Estimates for ideal, clean interfaces

film of fcc Rh(111) on MAX-phase V2GaC(0001) by estimated r2SCAN+rVV10 → work of separation 6.29 J/m²
film of hexagonal BaAgP(10-10) on cubic NaBr(110) by estimated r2SCAN+rVV10 → work of separation 0.38 J/m²
film of anti-ThCr2Si2-type La2BiO2(101) on orthorhombic Ti6Ge5(010) by estimated r2SCAN+rVV10 → work of separation 1.87 J/m²
film of hexagonal BeO(10-10) on hexagonal Li3As(10-10) by estimated r2SCAN+rVV10 → work of separation 0.78 J/m²
Fd-3m C(111) on R-3m RbSmSe2(0001) by estimated r2SCAN+rVV10 → work of separation 0.57 J/m²
I-4 Ni3P(100) on Fm-3m Yb(100) by estimated r2SCAN+rVV10 → work of separation 2.85 J/m²
film of C15 YNi2(100) on cubic LiBr(100) by estimated r2SCAN+rVV10 (remark: this method failed a lab check: work of separation) → work of separation 0.5 J/m²
Im-3m Na(110) on Fm-3m Co2FeAl(100) by estimated r2SCAN+rVV10 → work of separation 1.41 J/m²
film of hexagonal NiSb(0001) on hexagonal Zr(10-11) by estimated r2SCAN+rVV10 → work of separation 4.1 J/m²
film of tetragonal TaMoN(001) on orthorhombic Hf3AlN(001) by estimated r2SCAN+rVV10 → work of separation 2.7 J/m²
Pb(111) on PtSi(011) (MnP structure) by estimated r2SCAN+rVV10 (remark: this method has passed no lab check, and failed one on pairs that react) → work of separation 1.34 J/m²
film of cubic LaZn(111) on rhombohedral Ti2O3(11-20) by estimated r2SCAN+rVV10 → work of separation 1.57 J/m²
film of ε-Cu15Si4(100) on hexagonal Zn(0001) by estimated r2SCAN+rVV10 → work of separation 2.2 J/m²
film of hexagonal Zr(10-11) on cubic LaZn(100) by estimated r2SCAN+rVV10 → work of separation 2.77 J/m²
film of cubic V3Ge(111) on hexagonal InGaO3(0001) by estimated r2SCAN+rVV10 (remark: this method failed a lab check: work of separation) → work of separation 2.79 J/m²
film of β-W(100) on orthorhombic Ir2Si(001) by estimated r2SCAN+rVV10 → work of separation 5.41 J/m²